Ni (111)/NaTaO<sub>3</sub> (001) interface; ML-r²SCAN+rVV10 with HSE06 band edges; electron barrier 0.38 eV
As<sub>3</sub>ScSr<sub>3</sub> [Pnma]; ML-r²SCAN+rVV10; formation energy -1.42 eV/atom